Neural-network predictions for known or invented materials:

[ML-DFT-r2SCAN] amorphous H76Hf24 oxide (remark: a learned potential made the glass): ε(0) = 10
[ML-DFT-r2SCAN] amorphous 69.8HfO2–18.3La2O3–11.8ZrO2 (mol%) (remark: a learned potential made the glass): ε(0) = 22
[ML-DFT-r2SCAN] amorphous Zn63Mg37 oxide (remark: a learned potential made the glass): ε(0) = 11
[ML-DFT-r2SCAN] amorphous 40.6Ta2O5–55.1HfO2–4.3K2O (mol%) (remark: a learned potential made the glass): ε(0) = 18
[ML-DFT-r2SCAN] amorphous 56Ta2O5–29B2O3–15Al2O3 (mol%) (remark: a learned potential made the glass): ε(0) = 12
[ML-DFT-r2SCAN] amorphous As14S86 (remark: a learned potential made the glass): ε(0) = 5.6
[ML-DFT-r2SCAN] amorphous Cr oxynitride with 61% N (remark: a learned potential made the glass): ε(0) = 19
[ML-DFT-r2SCAN] amorphous 64.2La2O3–33.3SiO2–2.5Al2O3 (mol%) (remark: a learned potential made the glass): ε(0) = 21
[ML-DFT-r2SCAN] amorphous Si45Ag18S37 (remark: a learned potential made the glass): ε(0) = 14
[ML-DFT-r2SCAN] amorphous 86.4SnO2–13.6Al2O3 (mol%) (remark: a learned potential made the glass): ε(0) = 14
[ML-DFT-r2SCAN] amorphous 39.1In2O3–49.6ZnO–6.8Al2O3–4.5Ga2O3 (mol%) (remark: a learned potential made the glass): ε(0) = 14
[ML-DFT-r2SCAN] amorphous Zr74Ga26 oxide (remark: a learned potential made the glass): ε(0) = 21
[ML-DFT-r2SCAN] amorphous Ge20As31Te49 (remark: a learned potential made the glass): ε(0) = 21
[ML-DFT-r2SCAN] amorphous Nb50Ga50 oxide (remark: a learned potential made the glass): ε(0) = 15
[ML-DFT-r2SCAN] amorphous 61.1TiO2–21.5La2O3–17.4Al2O3 (mol%) (remark: a learned potential made the glass): ε(0) = 21
[ML-DFT-r2SCAN] amorphous 44.3Al2O3–32.1ZrO2–8.4P2O5–15.3SrO (mol%) (remark: a learned potential made the glass): ε(0) = 10
[ML-DFT-r2SCAN] amorphous Bi63B17Al12Nb8 oxide (remark: a learned potential made the glass): ε(0) = 22
[ML-DFT-r2SCAN] amorphous 87.6ZrO2–12.4Ga2O3 (mol%) (remark: a learned potential made the glass): ε(0) = 21
[ML-DFT-r2SCAN] amorphous 37.6Ta2O5–58.2ZrO2–4.3Nb2O5 (mol%) (remark: a learned potential made the glass): ε(0) = 21
[ML-DFT-r2SCAN] amorphous 46.5ZnO–37.2SnO2–16.3In2O3 (mol%) (remark: a learned potential made the glass): ε(0) = 15
[ML-DFT-r2SCAN] amorphous Sb29S54Te17 (remark: a learned potential made the glass): ε(0) = 24
[ML-DFT-r2SCAN] amorphous Al0.7B0.3O0.704N0.531 (remark: a learned potential made the glass): ε(0) = 8
[ML-DFT-r2SCAN] amorphous Sc74Ge26 oxide (remark: a learned potential made the glass): ε(0) = 16
[ML-DFT-r2SCAN] amorphous 74.2SiO2–20.1Na2O–5.7P2O5 (mol%) (remark: a learned potential made the glass): ε(0) = 5.2
[ML-DFT-r2SCAN] amorphous 48.1Ga2O3–51.9SrO (mol%) (remark: a learned potential made the glass): ε(0) = 12
[ML-DFT-r2SCAN] amorphous Hf50Si33Ti17 oxide (remark: a learned potential made the glass): ε(0) = 13
[ML-DFT-r2SCAN] amorphous La0.52Si0.48O1.02N0.48 (remark: a learned potential made the glass): ε(0) = 18
[ML-DFT-r2SCAN] amorphous 46ZrO2–42SnO2–12WO3 (mol%) (remark: a learned potential made the glass): ε(0) = 18
[ML-DFT-r2SCAN] amorphous B55Ga38La7 oxide (remark: a learned potential made the glass): ε(0) = 8
[ML-DFT-r2SCAN] amorphous Zn51Ti28C21 oxide (remark: a learned potential made the glass): ε(0) = 16
[ML-DFT-r2SCAN] amorphous 57SrO–43GeO2 (mol%) (remark: a learned potential made the glass): ε(0) = 11
[ML-DFT-r2SCAN] amorphous Al80Sr16Zr4 oxide (remark: a learned potential made the glass): ε(0) = 10